Surrogate-model predictions (not simulated directly):

ML-r2SCAN+rVV10 run on ordered Hg0.5Cd0.25Zn0.25S [P-42m] finished: electron band mass = 0.10 m0
ML-r2SCAN and PBEsol+U run on SrCaZnAsP [Cmc2_1] finished: static dielectric constant ε_0 = 17
ML-r²SCAN run on SrNb2O6 [P4/m] finished: E_f = -3.1 eV atom⁻¹
ML-r2SCAN+rVV10 run on amorphous As51Sn23Ag26 (remark: a learned potential made the glass) finished: formation energy per atom (E_form) = 0.1 eV atom⁻¹
ML-r2SCAN with HSE06 band edges run on NaOH [Cmcm], Na self-interstitial (remark: further charges may be stable) finished: (+1/0) donor level above the valence band = 5.1 eV
ML-r²SCAN run on CoRuZnGe [F-43m] finished: bulk modulus = 193 GPa
ML-r2SCAN+rVV10 run on ordered Cd0.125Zn0.875P2 [C2] finished: effective hole mass = 0.7 m0
ML-r2SCAN+rVV10 run on SnTe3 [C2/m] finished: estimated band gap E_g = 0.0 eV
ML-HSE06 with spin–orbit coupling run on CdSe–ZnS1−xTex (x = 0.9375) heterointerface, strained to CdSe0.875Te0.125 (001) (remark: this method failed a lab check) finished: valence band step from ZnS0.0625Te0.9375 to CdSe = -0.8 eV
ML-r²SCAN run on amorphous Co74B18Fe8 (remark: a learned potential made the glass) finished: formation energy per atom (E_form) = 0.0 eV atom⁻¹
ML-r2SCAN+U+rVV10 run on Cs9Pu7Tl14VBr44Cl4 [P1] finished: effective hole mass = 19 m0
ML-r2SCAN+D3 run on melt-quenched amorphous As-Sc (26 at.% Sc, balance As) (remark: a learned potential made the glass) finished: formation energy per atom (ΔE_f) = -0.9 eV atom⁻¹
ML-r2SCAN+rVV10 run on C28H32B2N8O2Sb4U [P-1] finished: effective hole mass = 6 m0
ML-r²SCAN run on Mg3Ni4In [P4/mmm], (001) surface finished: surface energy per unit area = 1.5 J/m^2
ML-r2SCAN+rVV10 with HSE06 band edges run on P-3m1 HfTe2(0001)/Pm-3m RbGeI3(100) interface, lattice match 3 (remark: this method failed a lab check) finished: Schottky barrier Φ_n = 0.6 eV
ML-r²SCAN run on Sr2NiGe3 [Fmmm] finished: G = 42 GPa
ML-HSE run on ThHf2O6 [P2_1/c] finished: static dielectric constant ε_0 = 24
ML-r2SCAN on a learned potential's paths run on alumotantite (AlTaO4), O vacancy diffusion, ion charge: -2, path: the easiest finished: migration barrier = 1.4 eV
ML-r2SCAN+rVV10 run on I-42d AgAlS2(101) deposited on Pnma Sb2Se3(100) (remark: this method failed a lab check) finished: work of separation per unit area = 0.4 J/m^2
ML-r2SCAN+rVV10 run on TlGaTe2 [C2/c], (110)-oriented surface finished: IP = 4.7 eV
ML-r²SCAN run on Na3AlP2 [Ibam] (remark: without LO-TO splitting) finished: highest-frequency Γ mode without LO–TO splitting = 410 1/cm
ML-r²SCAN run on SnTe3O8 [Ia-3] finished: G = 37 GPa
ML-DD-RSH-CAM run on Ba2SiSe4 [P21/m], interstitial Cu (remark: further charges may be stable) finished: (0/-1) acceptor level above the valence band = 3.1 eV
ML-r2SCAN, quasi-harmonic to first order run on Hf3V2WC [Fd-3m] finished: mean linear thermal expansion coefficient at 300 K from r2SCAN = 6 ppm/K